Q: What does ML-r²SCAN give for the (100) surface of orthorhombic Pt2GeN in No. 61?
A: The adsorption energy of O by r2SCAN is 1.01 eV.

Q: What does ML-r²SCAN give for ZrNi2Si2 on O-terminated diamond (111)?
A: The interface energy is -5.25 J/m².